Rough figures, taken from calculations and perturbed at random.

At the approximate DFT-HSE06 level, the metastable (+/0) donor level above the valence band for the boron-silicon pair (B_Si–Si_i) in Si (silicon) is 0.49 eV.
Note that the approximate DFT-HSE06 metastable (5+/4+) transition level above the valence band for the aluminum-sulfur pair (Al_Ga–S_O) in monoclinic gallium oxide (remark: the host may rearrange around Al_Ga–S_O(+4)) is -0.44 eV.
Result for N on O's site next to Zr on Al's site in α-Al2O3 (R-3c) (remark: N_O–Zr_Al(+4) may not be converged; the host may rearrange around N_O–Zr_Al(+4)), approximate DFT-HSE06 level, metastable (4+/3+) transition level above the valence band: 1.82 eV.
Our approximate DFT-HSE06 estimate of the metastable (3+/2+) triple donor level above the valence band for the niobium-vacancy pair (Nb_Sn–V_O) in rutile tin dioxide (P4_2/mnm, no. 136) is 1.61 eV.
If approximate DFT-r2SCAN is used for Mg on B's site next to interstitial H in h-BN (P63/mmc), the resulting metastable (−/2−) double acceptor level above the valence band is about 4.5 eV.
The approximate DFT-HSE06 result for the metastable (3+/2+) triple donor level above the valence band of the sulfur-tin pair (S_O–Sn_Ga) in β-gallium oxide (C2/m, no. 12) is 1.7 eV.
At the approximate DFT-r2SCAN level, the metastable (3+/2+) triple donor level above the valence band for the carbon-gallium pair (C_O–Ga_i) in monoclinic gallium oxide is 0.93 eV.
Turning to the aluminum-nitrogen pair (Al_Si–N_O) in zircon (ZrSiO4) (remark: Al_Si–N_O(+4) has rearranged away from the named sites), the approximate DFT-r2SCAN metastable (5+/4+) transition level above the valence band amounts to about -0.78 eV.
Property: metastable (+/0) donor level above the valence band; system: the lanthanum-lanthanum pair (La_Zr–La_Zr) in tetragonal ZrSiO4 (zirconium silicate) (I4_1/amd, no. 141); approximate DFT-HSE06 value: 0.4 eV.
Result for the carbon-germanium pair (C_O–Ge_Al) in α-alumina (remark: C_O–Ge_Al(-3) has rearranged away from the named sites), approximate DFT-HSE06 level, metastable (2−/3−) triple acceptor level above the valence band: about 6.3 eV.
Here the metastable (2+/+) double donor level above the valence band for the carbon-vacancy pair (C_N–V_Al) in AlN (aluminum nitride) (remark: C_N–v_Al(+2) can rearrange into a lower defect; C_N–v_Al(+2) may not be converged; C_N–v_Al can rearrange into a lower defect) is given by approximate DFT-r2SCAN as about 2.08 eV.
